Machine-learning estimates, not calculations

Calculations on Fm-3m Au(111) on P-3m1 Ta2C(10-10) with surrogate r²SCAN+rVV10 yield a work of separation of 4.47 J/m².